Surrogate-model predictions for possibly hypothetical materials (not simulated directly):

film of crystalline MoScN2 on ZrO2 | ML-r2SCAN (remark: a learned potential made the glass; this method failed a lab check) | WF_eff 3.66 eV
MgMo on amorphous Al2O3 with 4.5 O/nm² between them | ML-r2SCAN (remark: a learned potential made the glass; this method failed a lab check) | WF_eff 3.49 eV
film of largely disordered Ag3Ru on HfO2 | ML-r2SCAN (remark: a learned potential made the glass; this method failed a lab check) | WF_eff 4.36 eV
film of FeRu on ZrO2 | ML-r2SCAN (remark: a learned potential made the glass; this method failed a lab check) | WF_eff 4.41 eV
IrOs on amorphous ZrO2 | ML-r2SCAN (remark: a learned potential made the glass; this method failed a lab check) | WF_eff 4.63 eV
film of CoMo on HfO2 | ML-r2SCAN (remark: a learned potential made the glass; this method failed a lab check) | WF_eff 4.06 eV
film of La3Zr on HfO2 | ML-r2SCAN (remark: a learned potential made the glass; this method failed a lab check) | WF_eff 3.30 eV
film of TaMo on ZrO2 | ML-r2SCAN (remark: a learned potential made the glass; this method failed a lab check) | WF_eff 3.97 eV
film of crystalline TaAcN2 on ZrO2, with 4.5 interfacial O atoms per nm² | ML-r2SCAN (remark: a learned potential made the glass; this method failed a lab check) | WF_eff 3.62 eV
crystalline RePt on amorphous ZrO2 | ML-r2SCAN (remark: a learned potential made the glass; this method failed a lab check) | WF_eff 4.69 eV
Sb3Ti on amorphous ZrO2 | ML-r2SCAN (remark: a learned potential made the glass; this method failed a lab check) | WF_eff 4.30 eV
film of crystalline Ru3Ir on ZrO2, with 2 interfacial O atoms per nm² | ML-r2SCAN (remark: a learned potential made the glass; this method failed a lab check) | WF_eff 4.88 eV
film of crystalline AlW on Al2O3, with 2 interfacial O atoms per nm² | ML-r2SCAN (remark: a learned potential made the glass; this method failed a lab check) | WF_eff 4.02 eV
film of ScZn on Al2O3 | ML-r2SCAN (remark: a learned potential made the glass; this method failed a lab check) | WF_eff 3.52 eV
film of largely disordered Be3Pt on HfO2 | ML-r2SCAN (remark: a learned potential made the glass; this method failed a lab check) | WF_eff 3.83 eV
LaTa on amorphous HfO2 with 2 O/nm² between them | ML-r2SCAN (remark: a learned potential made the glass; this method failed a lab check) | WF_eff 3.32 eV
film of crystalline MoWN2 on Al2O3, with 2 interfacial O atoms per nm² | ML-r2SCAN (remark: a learned potential made the glass; this method failed a lab check) | WF_eff 4.38 eV
film of crystalline Pt3Au on HfO2 | ML-r2SCAN (remark: a learned potential made the glass; this method failed a lab check) | WF_eff 5.34 eV
film of VPt on ZrO2, with 2 interfacial O atoms per nm² | ML-r2SCAN (remark: a learned potential made the glass; this method failed a lab check) | WF_eff 4.26 eV
film of crystalline Nb3ZrN4 on ZrO2 | ML-r2SCAN (remark: a learned potential made the glass; this method failed a lab check) | WF_eff 3.58 eV
film of Ru3Al on ZrO2, with 7 interfacial O atoms per nm² | ML-r2SCAN (remark: a learned potential made the glass; this method failed a lab check) | WF_eff 4.70 eV
film of crystalline Zr3MoC4 on SiO2 | ML-r2SCAN (remark: a learned potential made the glass; this method failed a lab check) | WF_eff 3.86 eV
crystalline TiN on amorphous ZrO2 | ML-r2SCAN (remark: a learned potential made the glass; this method failed a lab check) | WF_eff 3.63 eV
largely disordered Au3Ca on amorphous HfO2 | ML-r2SCAN (remark: a learned potential made the glass; this method failed a lab check) | WF_eff 3.94 eV